formula	symmetry	system	method	remark	result
Y3ScAu4	P4/mmm	-	ML-r2SCAN meta-GGA	-	resistivity times mean free path along worst axis 15.6 ×10⁻¹⁶ Ω m²
Sr₃MnTi₂O₉	P3̄m1	F dopant on a Mn site	ML-HSE06 hybrid DFT	further charges may be stable	transition level below conduction band (0/-1) 1.53 eV